Output of a DFT surrogate for possibly hypothetical materials (not first-principles results)

Task: estimate the ML-r2SCAN+rVV10 with HSE06 band edges result for P213 CoSi(100) on Amm2 BaTiO3(010) (remark: this method failed a lab check).
Answer: electron barrier 0.2 eV

Task: estimate the ML-r2SCAN+rVV10 with HSE06 band edges result for AgIn₅Se₈(001) [P4̄2m] contacted by LaS(100) [Fm3̄m] (remark: this method failed a lab check).
Answer: electron barrier 0.0 eV

Q: What does ML-r2SCAN+rVV10 with HSE06 band edges give for I4/mmm TiAl3(101) on R-3m RbHoSe2(0001) (remark: this method failed a lab check; 4f levels left out)?
A: The electron barrier is 2.6 eV.

Q: What does ML-r2SCAN+rVV10 with HSE06 band edges give for BPS₄(100) [I4̄] contacted by HfTe₃(001) [P2₁/m] (remark: this method failed a lab check)?
A: The electron barrier is 1.2 eV.

Q: What does ML-r2SCAN+rVV10 with HSE06 band edges give for FeP₂(001) [Pnnm] contacted by C(0001) [P6₃/mmc], coincidence cell 3 (remark: this method failed a lab check)?
A: The electron barrier is 0.7 eV.

Task: estimate the ML-r2SCAN+rVV10 with HSE06 band edges result for Ga₇Te₁₀(011̄2) [R32] contacted by SrMg(100) [Pm3̄m] (remark: this method failed a lab check).
Answer: electron barrier 0.6 eV

Task: estimate the ML-r2SCAN+rVV10 with HSE06 band edges result for LaOF(001) [P4/nmm] contacted by Pt₃Ge(101) [I4/mcm] (remark: this method failed a lab check).
Answer: electron barrier 4.0 eV

Task: estimate the ML-r2SCAN+rVV10 with HSE06 band edges result for GeSe(100) [Pnma] contacted by ThTe(110) [Pm3̄m], coincidence cell 2 (remark: this method failed a lab check).
Answer: electron barrier 0.3 eV